These calculated values have been blurred a little, so none is exact

Formula; Symmetry; System; Functional; Remark; Result
ZnSe; F-43m; Zr in interstitial configuration [+1], zinc-blende, unpaired electrons: 3; approximate HSE06; "The search reached its limit of time before it had tried every likely hop, so a lower path is likelier than usual; If the spin changes on the way, to 1 unpaired electrons, the barrier in r2SCAN could be as low as 0.78 eV"; migration barrier (in all three dimensions) 1.94 eV
bulk hexagonal BN; -; interstitial Ru atom with charge +1, unpaired electrons: 1; approximate HSE06; "If the spin changes on the way, to 3 unpaired electrons, the barrier in r2SCAN could be as low as 1.15 eV; If the spin changes on the way, to 3 unpaired electrons, the barrier in HSE06 could be as low as 1.23 eV"; migration barrier (within the (0 0 1) plane) 1.65 eV
CdTe; -; Mg_int in the +2 charge state, zinc-blende; approximate r2SCAN; -; migration barrier (in all three dimensions) 0.84 eV
diamond; -; Cl_int, q = +1; approximate r2SCAN; -; migration energy (in all three dimensions) 0.49 eV
InGaZnO4; P2/m; interstitially diffusing Co carrying total charge +2, ordered crystalline, unpaired electrons: 3; approximate r2SCAN; -; long-range migration barrier (along [0 1 0]) 0.35 eV
bulk 2H-MoS2; -; Zn interstitial with charge +2; approximate r2SCAN; -; long-range migration barrier (within the (0 0 1) plane) 0.27 eV
garnet Y3Al5O12; -; N_O–V_O pair in charge state +1; approximate r2SCAN; -; rate-limiting migration barrier (in all three dimensions) 1.56 eV
AlAs; F-43m; Mg(i), q = +2, zinc-blende; approximate r2SCAN; -; kinetic barrier to long-range diffusion (in all three dimensions) 1.3 eV
TiO2; -; vacancy-mediated Mg_Ti (V_Ti partner) in charge state -6, rutile; approximate r2SCAN; "1 of the search's elastic bands or relaxations gave no result, which could hide a lower path; The guest and the vacancy have formal charges of one sign, so they may repel, and be kept together only by the definition"; energy barrier for diffusion (excluding formation) (in all three dimensions) 1.58 eV
germanium; -; Mn_int [+2], unpaired electrons: 5; approximate HSE06; -; migration barrier (in all three dimensions) 0.6 eV
Al2O3; R-3c; Li atom at an interstitial site in the +1 charge state, corundum; approximate r2SCAN; -; kinetic barrier to long-range diffusion (within the (0 0 1) plane) 2.91 eV
BeO; -; interstitial N [-1], wurtzite; approximate HSE06; -; migration energy (in all three dimensions) 2.36 eV
ZnO; -; Hf_int in the +4 charge state, wurtzite; approximate r2SCAN; -; migration barrier (within the (0 0 1) plane) 1.49 eV
YOF; -; mobile interstitial Zn, q = +2, rhombohedral; approximate r2SCAN; -; activation energy for migration (within the (0 0 1) plane) 2.36 eV
zinc-blende BAs; -; Ca_B–V_B complex carrying total charge -4; approximate r2SCAN; "The guest and the vacancy have formal charges of one sign, so they may repel, and be kept together only by the definition; The r2SCAN search in 216 sites also met a path whose top is at only about 3.2 eV"; activation energy for migration (in all three dimensions) 3.16 eV
HfO2; -; S in interstitial configuration carrying total charge -2, polar orthorhombic; approximate HSE06; -; rate-limiting migration barrier (along [0 0 1]) 0.9 eV